{"compound": "Pd4RhAl", "space_group": "F-43m, #216", "method": "ML-r²SCAN", "vibrational free energy (1000 K) [meV/atom]": -408}
{"compound": "CrAsO4", "space_group": "Pnma, #62", "method": "ML-r2SCAN+U", "vibrational free energy (1000 K) [meV/atom]": -158}
{"compound": "YNb3Ge2S8", "space_group": "P63/mcm, #193", "method": "ML-r2SCAN+rVV10", "vibrational free energy (1000 K) [meV/atom]": -313}
{"compound": "Sr2Ca(BO3)2", "space_group": "R-3m", "method": "ML-r²SCAN", "vibrational free energy (1000 K) [meV/atom]": -193}
{"compound": "CsNiF3", "space_group": "P63/mmc, #194", "method": "ML-r2SCAN+U", "vibrational free energy (1000 K) [meV/atom]": -356}
{"compound": "NaMnW2O8", "space_group": "P-1, #2", "method": "ML-r²SCAN", "vibrational free energy (1000 K) [meV/atom]": -217}
{"compound": "Rb7TiCd7Cl24", "space_group": "P1", "method": "ML-r2SCAN+U", "vibrational free energy (1000 K) [meV/atom]": -483}
{"compound": "CrTeSe", "space_group": "F-43m", "method": "ML-r²SCAN", "vibrational free energy (1000 K) [meV/atom]": -449}
{"compound": "Sc2Mo3WN2O12", "space_group": "Pa-3, #205", "method": "ML-r²SCAN", "vibrational free energy (1000 K) [meV/atom]": -208}
{"compound": "SbI3", "space_group": "P-31m", "method": "ML-r2SCAN+rVV10", "vibrational free energy (1000 K) [meV/atom]": -613}
{"compound": "HgAl2S4", "space_group": "I-4, #82", "method": "ML-r2SCAN+rVV10", "vibrational free energy (1000 K) [meV/atom]": -329}
{"compound": "TlAgInCl6", "space_group": "C2", "method": "ML-r2SCAN+rVV10", "vibrational free energy (1000 K) [meV/atom]": -486}
{"compound": "KTl2BrF2", "space_group": "P21/m", "method": "ML-r2SCAN+rVV10", "vibrational free energy (1000 K) [meV/atom]": -535}
{"compound": "Sr3Ca2Sn5Mo5O30", "space_group": "I4/mmm, #139", "method": "ML-r²SCAN", "vibrational free energy (1000 K) [meV/atom]": -226}
{"compound": "Cd2OS", "space_group": "Pnma, #62", "method": "ML-r²SCAN", "vibrational free energy (1000 K) [meV/atom]": -390}
{"compound": "CaNi2O3", "space_group": "R-3m, #166", "method": "ML-r2SCAN+U", "vibrational free energy (1000 K) [meV/atom]": -220}
{"compound": "Rb2TlNpS4", "space_group": "P2/m, #10", "method": "ML-r²SCAN", "vibrational free energy (1000 K) [meV/atom]": -478}
{"compound": "SiNi2Sn3Ge2S12", "space_group": "P-1, #2", "method": "ML-r2SCAN+U", "vibrational free energy (1000 K) [meV/atom]": -350}
{"compound": "Ti2Sn3O10", "space_group": "Cmmm, #65", "method": "ML-r²SCAN", "vibrational free energy (1000 K) [meV/atom]": -191}
{"compound": "CaRuO3", "space_group": "Pnma", "method": "ML-r²SCAN", "vibrational free energy (1000 K) [meV/atom]": -219}
{"compound": "Sc8V11RuPb2O44", "space_group": "P-1, #2", "method": "ML-r²SCAN", "vibrational free energy (1000 K) [meV/atom]": -209}
{"compound": "CdMnTeSe", "space_group": "R3m, #160", "method": "ML-r2SCAN+rVV10", "vibrational free energy (1000 K) [meV/atom]": -495}
{"compound": "AlIO3", "space_group": "P-1, #2", "method": "ML-r2SCAN+rVV10", "vibrational free energy (1000 K) [meV/atom]": -200}
{"compound": "Cd3Be2O5", "space_group": "Cmc21, #36", "method": "ML-r²SCAN", "vibrational free energy (1000 K) [meV/atom]": -219}
{"compound": "Ir3Mn4", "space_group": "Pnma, #62", "method": "ML-r²SCAN", "vibrational free energy (1000 K) [meV/atom]": -373}
{"compound": "LiLaO2", "space_group": "Pnma, #62", "method": "ML-r²SCAN", "vibrational free energy (1000 K) [meV/atom]": -254}
{"compound": "spinel CdSc2Se4", "method": "ML-r2SCAN+rVV10", "vibrational free energy (1000 K) [meV/atom]": -423}
{"compound": "Ti3PtO8", "space_group": "R-3m", "method": "ML-r2SCAN+U+rVV10", "vibrational free energy (1000 K) [meV/atom]": -184}
{"compound": "FeRu4Ga5", "space_group": "P4/mmm", "method": "ML-r²SCAN", "vibrational free energy (1000 K) [meV/atom]": -371}
{"compound": "ZnSnVF6", "space_group": "P1", "method": "ML-r2SCAN+U", "vibrational free energy (1000 K) [meV/atom]": -329}
{"compound": "Ta3Cr3Ni2S3O21", "space_group": "P42nm", "method": "ML-r2SCAN+U", "vibrational free energy (1000 K) [meV/atom]": -170}
{"compound": "MgTi3BHO9", "space_group": "P4/mmm, #123", "method": "ML-r²SCAN", "vibrational free energy (1000 K) [meV/atom]": -133}